Rough figures, taken from calculations and perturbed at random

With approximate hybrid DFT (HSE06), we obtain for a complex of Si-site Ti and Si-site Mg in 4H-silicon carbide an E_bind ((Mg_Si-Ti_Si)[+] formed from Mg_Si[+] + Ti_Si[0], > 0 is attractive) of -0.14 eV. With approximate hybrid DFT (HSE06), we obtain for Ca on Al's site next to Mg on Al's site in alpha-Al2O3 (R-3c) (remark: the host may rearrange around Ca_Al–Mg_Al(+1)) a charge-state transition level (+/0) referenced to the VBM of 0.87 eV. With approximate hybrid DFT (HSE06), we obtain for Hf-site Sn in monoclinic hafnia (P2₁/c) a charge-state transition level (0/2−) referenced to the VBM of 4.51 eV.